Machine-learning estimates for materials that may not exist (not calculations):

Calculations on the (001) surface of In2TiSe5 [C2/m] (from the bulk band edges) with ML-DFT-HSE06 yield an ionization energy of 6.05 eV. Calculations on the (0001) surface of NaLaS2 [R-3m] (from the bulk band edges) with ML-DFT-r2SCAN yield an ionization energy of 4.19 eV. With ML-DFT-HSE06, we obtain for the (100) orthorhombic La₂Po₂O₇ surface [Cmc2₁] (from the bulk band edges) an ionization energy of 5.42 eV. Calculations on the (100) monoclinic MgO₃ surface [C2/m] (from the bulk band edges) with ML-r²SCAN+rVV10 yield an ionization energy of 6.03 eV. With ML-r²SCAN+U, we obtain for the (101̄0) trigonal Mn₃(TeO₄)₂ surface [P31c] (from the bulk band edges) an ionization energy of 5.30 eV. Calculations on the (112̄0) rhombohedral Ca₆TiAl₄Sn₆O₂₀ surface [R3c] (from the bulk band edges) with ML-DFT-HSE06 yield an ionization energy of 5.12 eV. Calculations on the (010) triclinic Ba₃Ge₂Y₆O₁₆ surface [P1̄] (from the bulk band edges) with ML-DFT-HSE06 yield an ionization energy of 5.81 eV. With ML-DFT-r2SCAN, we obtain for the (112) orthorhombic LiCoFeO₄ surface [Imma] (from the bulk band edges) an ionization energy of 6.03 eV. Calculations on the (100) tetragonal Fr₃MoH₈ surface [I4̄2m] (from the bulk band edges) with ML-DFT-HSE06 yield an ionization energy of 3.93 eV. With ML-DFT-r2SCAN, we obtain for the (001) monoclinic Sr₃B₂S₆ surface [C2/c] (from the bulk band edges) an ionization energy of 5.10 eV. With ML-r²SCAN+rVV10, we obtain for the (112̄0) rhombohedral NiGaS₂Cl surface [R3m] (from the bulk band edges) an ionization energy of 6.31 eV. With ML-r²SCAN+U, we obtain for the (010) triclinic MgV₄O₄(PO₄)₄ surface [P1̄] (from the bulk band edges) an ionization energy of 7.07 eV. With ML-DFT-r2SCAN, we obtain for the (010) monoclinic Ba₂InTaS₆ surface [P2₁/c] (from the bulk band edges) an ionization energy of 6.24 eV. Calculations on the (100) monoclinic CuS₂O₅ surface [C2/c] (from the bulk band edges) with ML-r²SCAN+rVV10 yield an ionization energy of 6.26 eV. Calculations on the (111) elpasolite Cs₂LiLuCl₆ surface (from the bulk band edges) with ML-DFT-HSE06 yield an ionization energy of 7.30 eV. Calculations on the (010) monoclinic Gd₂O₃ surface [C2/m] (from the bulk band edges) with ML-DFT-r2SCAN yield an ionization energy of 4.61 eV. With ML-r²SCAN+U, we obtain for the (100) surface of YAlB2O6 [P212121] (from the bulk band edges) an ionization energy of 7.48 eV. Calculations on the (210) orthorhombic Na₃MoO₄F surface [Pnma] (from the bulk band edges) with ML-DFT-HSE06 yield an ionization energy of 7.63 eV. With ML-DFT-HSE06, we obtain for the (001) orthorhombic MgGeP₂ surface [Pna2₁] (from the bulk band edges) an ionization energy of 5.67 eV. With ML-DFT-HSE06, we obtain for the (001) tetragonal Ca₂TiO₄ surface [P4₁22] (from the bulk band edges) an ionization energy of 5.82 eV. Calculations on the (110) orthorhombic Mg₂NbN₃ surface [Cmc2₁] (from the bulk band edges) with ML-DFT-r2SCAN yield an ionization energy of 4.85 eV. With ML-DFT-r2SCAN, we obtain for the (010) orthorhombic Sn₃SiO₈ surface [Immm] (from the bulk band edges) an ionization energy of 8.12 eV. Calculations on the (111) cubic KCaIrH₆ surface [F4̄3m] (from the bulk band edges) with ML-DFT-HSE06 yield an ionization energy of 5.36 eV. Calculations on the (111) triclinic C₁₂H₁₅NO₄ surface [P1̄] (from the bulk band edges) with ML-r²SCAN+rVV10 yield an ionization energy of 5.63 eV. With ML-DFT-r2SCAN, we obtain for the (011̄2) trigonal Sr₃Ca₂O₅ surface [P3̄m1] (from the bulk band edges) an ionization energy of 3.95 eV. With ML-DFT-r2SCAN, we obtain for the (021) orthorhombic Ca₃FeO₄ surface [Pmmm] (from the bulk band edges) an ionization energy of 3.10 eV. Calculations on the (001) monoclinic Be₂Sn₂AsP₃ surface [C2] (from the bulk band edges) with ML-DFT-HSE06 yield an ionization energy of 4.98 eV. With ML-r²SCAN+U, we obtain for the (011) triclinic PbCuF₆ surface [P1̄] (from the bulk band edges) an ionization energy of 9.02 eV. With ML-DFT-r2SCAN, we obtain for the (112̄0) hexagonal Zr₂TiO₆ surface [P6̄2m] (from the bulk band edges) an ionization energy of 6.85 eV. With ML-r²SCAN+U, we obtain for the (111) surface of Fr3CrF6 [Fm-3m] (from the bulk band edges) an ionization energy of 4.27 eV. With ML-DFT-r2SCAN, we obtain for the (111) triclinic RaZrTi₁₅V₂Zn₆O₄₄ surface [P1̄] (from the bulk band edges) an ionization energy of 7.27 eV. With ML-DFT-HSE06, we obtain for the (001) monoclinic AuAsO₃ surface [P2₁/m] (from the bulk band edges) an ionization energy of 6.87 eV.